Machine-learning estimates, not calculations

compound & symmetry & case & method & remark & result \\
\hline
diamond-cubic Ge & - & Au-on-Ge substitution in the first coordination shell of one Cu atom in an interstitial position & surrogate HSE06 & - & binding energy associated with Au_Ge(-1) + Cu_i(+1) → Au_Ge–Cu_i(0) 0.66 eV \\
diamond cubic Si & Fd-3m & 1NN complex of Al on the Si sublattice with Ag occupying one Si site & ML-predicted HSE06 & shallow levels aren't counted & transition level above valence band (0/-1) 0.62 eV \\
C & Fd-3m & C at an interstitial site immediately neighbouring Ti on the C sublattice & ML-HSE06 & - & reaction energy gain for Ti_C(+1) + C_i(+1) → Ti_C–C_i(+2) 3.4 eV \\
monoclinic ZrO2 & - & F interstitial and one Na atom in place of a host Zr atom side by side & ML-predicted HSE06 & - & E_B (neutral) 1.48 eV \\
AlN & - & +2 state of interstitial Ag atoms, wurtzite & surrogate HSE06 & - & rate-limiting migration barrier 0.87 eV \\
4H-SiC & - & In(C) diffusing via V(C) in the -2 charge state & ML-predicted r2SCAN & - & hopping barrier for long-range diffusion 4.42 eV \\
Hf0.5Zr0.5O2 in hafnia's polar orthorhombic form, with Hf and Zr in alternate (001) planes & - & Cd_Zr substitution next to a Sc_Zr substitution & ML-HSE06 & - & binding energy associated with Cd_Zr(0) + Sc_Zr(-1) → Cd_Zr–Sc_Zr(-1) 0.45 eV \\
α-quartz SiO2 & - & Al on Si's site next to Be on Si's site & ML-HSE06 & shallow levels aren't counted & ε(+1/0) referenced to the valence band edge 0.42 eV \\
β-Si3N4 & - & B substituting for Si next to an extra Cr atom between lattice sites & ML-predicted HSE06 & - & binding energy of the complex formed via B_Si(-1) + Cr_i(+1) → B_Si–Cr_i(0) 1.43 eV \\
CaF2 & Fm-3m & complex of Cd substituting for Ca and Cu on the Ca site & estimated HSE06 & - & reaction energy gain for Cd_Ca(0) + Cu_Ca(0) → Cd_Ca–Cu_Ca(0) 0.37 eV \\
tetragonal rutile SnO2 & - & nearest-neighbor pair of Sc in place of one Sn atom and K replacing a Sn atom & ML-HSE06 & shallow levels aren't counted & +1/0 ionization level above the VBM 0.54 eV \\
cubic BN & - & arsenic on the boron site next to sulfur at a nitrogen site & surrogate HSE06 & shallow levels aren't counted & transition level above valence band (+1/-1) 4.49 eV \\
Y3Al5O12 & Ia-3d & mobile interstitial Ga in charge state +3, garnet & estimated r2SCAN & - & migration enthalpy 0.87 eV \\
zinc-blende CdTe & - & 0 state of S interstitial & estimated r2SCAN & - & energy barrier for diffusion (excluding formation) 0.56 eV \\
anatase (titanium dioxide) & - & vanadium interstitial adjacent to a tin atom occupying a titanium lattice site & surrogate HSE06 hybrid DFT & - & binding energy (positive if they attract) (Fermi level at mid-gap) 0.12 eV \\
C-type Y2O3 & - & C on O's site next to C on O's site & ML-estimated HSE06 & shallow levels aren't counted & CBM-referenced depth of ε(+4/+2) 3.67 eV \\